Source of all values: a machine-learned model estimating the named method's output, not calculations or measurements. Some random noise has been added.

For the total complex binding energy (summed formation energies of the neutral constituents minus that of the neutral cluster) of a monovacancy with one C and one S substituted in its first shell in Si, estimated HSE06 yields 3.6 eV.
For reference, the estimated HSE06 neutral-pair binding energy for Br on the Ge sublattice paired with Cl at a site normally held by Ge at nearest-neighbour distance in Ge is 2.00 eV.
If you need the binding energy (drop in energy from two distant neutral defects to one neutral pair) for the La-on-Ge substitution directly beside a single Ca atom replacing Ge in SiGe, ordered as zinc blende (the real alloy is random), estimated HSE06 gives about 1.6 eV.
Applied to the vacancy-dopant cluster Te2AsV in Si (Fd-3m), estimated HSE06 gives the full dissociation energy (cost of separating the cluster into a vacancy and individual dopants, all neutral) as 7.3 eV.
Based on estimated HSE06, the incremental interstitial binding energy for a single Ag interstitial trapped by a vacant site bordered by one Mg in substitutional positions in Ge (Fd-3m) (remark: all defects neutral) is estimated at about 2.7 eV.
